These calculated values have been blurred a little, so none is exact.

If you need the energy of segregation per defect for a (21-30) grain boundary in ruthenium with interstitial oxygen at both site 1 and site 2, approximate HSE06 (Ansatz, on a learned potential's structure, coarse mesh) gives about -1.9 eV.
If approximate r2SCAN is used for the P-doped Ir Σ11(113) grain boundary with one loose-site substitution per 2-fold cell, the resulting energy of segregation per defect is about -0.95 eV.
Applied to a Σ11(113) grain boundary in Ir with Si for its tight atom, approximate r2SCAN gives the energy of segregation per defect as about -0.5 eV.
Approximate r2SCAN (Ansatz, relaxing) predicts the energy of segregation per defect for the Ru (20-21) GB with O (site 1) and H (site 3) interstitials and Cl substituting for Ru at the loose site to be about -1.32 eV.
